Machine-learning estimates, not calculations

We ran ML-r2SCAN+rVV10 on YAg(110) (Pm-3m)/RbDyO2(0001) (R-3m) (remark: this method failed a lab check: work of separation) and found that its work of interfacial separation is 0.28 J/m².
When lead chloride (001) (Pnma)/magnesium antimonide (0001) (P-3m1) is calculated with ML-r2SCAN+rVV10, the work of interfacial separation is 0.81 J/m².
When titanium disilicide (010) (Cmcm)/barium hydride (001) (Pnma) is calculated with ML-r2SCAN+rVV10 (remark: this method failed a lab check: work of separation), the work of interfacial separation is 1.55 J/m².
When Fm-3m LaSe(100) on Im-3m Na(110) is calculated with ML-r2SCAN+rVV10, the work of interfacial separation is 0.42 J/m².
We ran ML-r2SCAN+rVV10 on niobium disilicide (10-11) (P6222)/gallium nitride (110) (F-43m) (remark: this method failed a lab check: work of separation) and found that its work of interfacial separation is 2.52 J/m².
We ran ML-r2SCAN+rVV10 on ruthenium dioxide (110) (P42/mnm)/nickel(111) (Fm-3m) and found that its work of interfacial separation is 2.3 J/m².
When molybdenum(110) (Im-3m)/ruthenium ditelluride (110) (Pa-3) is calculated with ML-r2SCAN+rVV10 (remark: this method failed a lab check: work of separation), the work of interfacial separation is 3.07 J/m².
We ran ML-r2SCAN+rVV10 on gold(100) (Fm-3m)/copper diselenide (010) (Pnnm) and found that its work of interfacial separation is 1.05 J/m².